Hf2TiNi4Sb4 in I-42m, No. 121 was studied in ML-DFT (r2SCAN), where its polaronic binding energy of a hole equals 5.6 meV.
Pu3Au3Sb4 in I-43d, No. 220 was studied in ML-DFT (r2SCAN), where its polaronic binding energy of a hole equals 5.7 meV.
SrSe in Fm-3m was studied in ML-r2SCAN+rVV10 and r2SCAN, where its polaronic binding energy of a hole equals 55 meV.
Within ML-DFT (r2SCAN), Al2Si3N6 in Cm, No. 8 is found to have a polaronic binding energy of a hole of 239 meV.
BaYCuSeS2 in Cmcm, No. 63 was studied in ML-DFT (r2SCAN), where its polaronic binding energy of a hole equals 56 meV.
Within ML-DFT (r2SCAN), ZrPO4 in Cm is found to have a polaronic binding energy of a hole of 382 meV.
HgC4N2H4Br2 in C2/m, No. 12 was studied in ML-r2SCAN+rVV10 and r2SCAN, where its polaronic binding energy of a hole equals 70 meV.
In2ScPSe3 in Cm, No. 8 was studied in ML-r2SCAN+rVV10 and r2SCAN, where its polaronic binding energy of a hole equals 31 meV.
AgSbS2 in P21/m was studied in ML-r2SCAN+rVV10 and r2SCAN, where its polaronic binding energy of a hole equals 33 meV.
Within ML-r2SCAN+rVV10 and r2SCAN, ZnInAl4As5Te in Pmn21 is found to have a polaronic binding energy of a hole of 14.3 meV.
Within ML-DFT (r2SCAN), TaTiVO7 in P2 is found to have a polaronic binding energy of a hole of 301 meV.
Within ML-DFT (r2SCAN), ThAsCl in P4/nmm, No. 129 is found to have a polaronic binding energy of a hole of 29 meV.